# Values estimated by a neural network for known or invented materials

formula	symmetry	theory	bulk modulus [GPa]
MgMnBCO$_{6}$	P$\bar{1}$	ML-r²SCAN+U	126
Pd9Au2Ga	P4/mmm	ML-r2SCAN	177
Ta$_{2}$GaAgB$_{2}$	P6$_{3}$/mcm	ML-r2SCAN	189
YbDyAs$_{4}$Rh$_{2}$	Immm	ML-r2SCAN	110
ScMoHgGe$_{3}$	C2	ML-r2SCAN	105
Ra$_{2}$Pt$_{13}$O$_{22}$	Cc	ML-r²SCAN+U	173
LiMn$_{3}$Tl$_{3}$AgO$_{8}$	C2	ML-r²SCAN+rVV10	64
Y2ScZrO5N	P-6m2	ML-r2SCAN	172
Cr$_{10}$N$_{9}$	Fm$\bar{3}$m	ML-r2SCAN	236
RuMn$_{2}$Ta$_{7}$	I$\bar{4}$m2	ML-r2SCAN	222
PbSc$_{2}$Te$_{4}$	Pnma	ML-r²SCAN+rVV10	47.8
RhCoNiAuH₄	I4̄m2	ML-r2SCAN	163